ML estimates for materials that may not exist.

- amorphous Sn4Ge46Si9S41: ML-r2SCAN+rVV10 (remark: a learned potential made the glass) formation energy -0.2 eV/atom